Surrogate-model predictions

estimated HSE06 gives interstitial O and B substituting for Mo side by side in molybdenite (MoS2) (space group P63/mmc) (remark: shallow levels aren't counted) an energy of the -1/-2 transition above the valence band top of 0.84 eV. ML-predicted HSE06 predicts that Al at a site normally held by O immediately neighbouring one Lu atom in place of a host Al atom in θ-Al2O3 (remark: shallow levels aren't counted) has a +1/0 level, VBM-referenced of 4.18 eV. ML-HSE06 gives the nearest-neighbour configuration of the Be-on-Zn substitution and the Mg-on-Zn substitution in zincite (ZnO) (remark: shallow levels aren't counted) a ε(+1/0) referenced to the valence band edge of 0.13 eV. surrogate HSE06 gives Li on Si's site next to Mg on Si's site in alpha-quartz SiO2 a binding energy in the neutral charge state of 3.93 eV. surrogate HSE06 gives the K_La-Sc_La complex in rhombohedral LaAlO3 (space group R-3c) (remark: shallow levels aren't counted) a ε(0/-1) − E_V of 0.63 eV. ML-HSE06 gives the S_O-Se_O complex in wurtzite BeO (space group P63mc) (remark: shallow levels aren't counted) a ε(+1/0) − E_V of 2.31 eV. ML-HSE06 predicts that C in place of one Hf atom next to a Nb_Hf substitution in monoclinic HfO2 has a binding energy (positive if they attract) (C_Hf(+3) + Nb_Hf(+1) → C_Hf–Nb_Hf(+4)) of -0.07 eV. ML-HSE06 gives the Pt_Si-N_i pair in diamond cubic Si (space group Fd-3m) a binding energy (positive if they attract) (Fermi level at the conduction band's bottom) of 1.34 eV. ML-HSE06 gives a complex of substitutional manganese on the zirconium sublattice and a nitrogen atom at an interstitial site in monoclinic ZrO2 (space group P21/c) (remark: shallow levels aren't counted) a thermodynamic +1/0 level above the valence band of 2.14 eV. ML-HSE06 predicts that Ti on the Si site next to an extra, interstitial Cr atom in 4H-SiC (remark: shallow levels aren't counted) has a thermodynamic +2/+1 level above the valence band of 0.95 eV. surrogate HSE06 gives a nearest-neighbor pair of Sr replacing a Ga atom and As at a N site in wurtzite GaN (remark: shallow levels aren't counted) a 0/-1 level relative to the VBM of 1.3 eV. estimated HSE06 predicts that the nearest-neighbour pair of a single W atom replacing Al and substitutional Ge on the Al site in w-AlN (remark: shallow levels aren't counted) has a thermodynamic +3/+2 level above the valence band of 1.94 eV. ML-estimated HSE06 predicts that a single Ni interstitial and the Mg-on-Sr substitution side by side in antiferrodistortive SrTiO3 has a charge-neutral pair binding energy of 0.38 eV. ML-predicted r2SCAN meta-GGA predicts that vanadium hopping between interstitial positions in α-quartz GeO₂ (space group P3₁21, no. 152) (+3 charge state) has a migration barrier of 0.9 eV. ML-predicted HSE06 predicts that aluminum on the titanium site paired with carbon substituting for titanium in rutile TiO2 has a fixed-charge binding energy for Al_Ti(+1) + C_Ti(+2) → Al_Ti–C_Ti(+3) of 0.81 eV. ML-HSE06 gives the nearest-neighbour configuration of the Hf_Mg substitutional defect and C at an interstitial site in rock-salt MgO a binding energy (positive if they attract) (between neutral defects) of 3.97 eV.